Surrogate-model predictions

* wurtzite GaN, Si substituting for Ga immediately neighbouring an interstitial Be atom: ML-estimated HSE06 E_B (neutral) -0.2 eV
* β-Si3N4, nearest-neighbor pair of the Si vacancy and a Hf_Si substitution: surrogate HSE06 fixed-charge binding energy for Hf_Si(0) + v_Si(-2) → Hf_Si–v_Si(-2) 1.35 eV
* zinc-blende AlAs, K_i defect next to the Ca_Al substitutional defect: estimated HSE06 defect-pair binding energy for Ca_Al(-1) + K_i(+1) → Ca_Al–K_i(0) 0.59 eV
* cassiterite (SnO2), 1NN complex of the Ti_Sn substitutional defect with Si on the Sn sublattice: ML-HSE06 equilibrium binding energy at the valence band's top 0.24 eV